aluminum niobium oxide glass (Nb/(Al+Nb) = 0.18) / ML-r2SCAN+rVV10 (remark: a learned potential made the glass) / Young's modulus 147 GPa
SnSiWO$_{x}$ glass (Sn:Si:W = 46:37:17) / ML-r2SCAN+rVV10 (remark: a learned potential made the glass) / Young's modulus 71 GPa
Hf-Al-Ta-O-N glass (cation ratio Hf:Al:Ta = 63:23:14, N/(N+O) = 0.66) / ML-r2SCAN+rVV10 (remark: a learned potential made the glass) / Young's modulus 169 GPa
zirconium aluminum oxide glass (Al/(Zr+Al) = 0.12) / ML-r2SCAN+rVV10 (remark: a learned potential made the glass) / Young's modulus 142 GPa